Machine-learning estimates, not calculations

α-quartz GeO2, vacancy-assisted diffusion of substitutional bromine on oxygen sites, charge state +1 by ML-predicted HSE => migration barrier 3.65 eV